{"compound": "MgZnBe2(BO3)2F2", "space_group": "P-3", "system": "at 300 K", "method": "ML-r2SCAN", "tunnelling percent of conductivity": 4.6}